MoHfFe in R-3m, No. 166 by ML-r²SCAN -> Drude plasma frequency 2.89 eV
CaPt3B2 in P6/mmm by ML-r²SCAN -> Drude plasma frequency 4.90 eV
BaNi2P2N in I4/mmm, No. 139 by ML-r²SCAN -> Drude plasma frequency 3.55 eV
Sr2Y2Nb2B3C2 in P2/m, No. 10 by ML-r²SCAN -> Drude plasma frequency 2.58 eV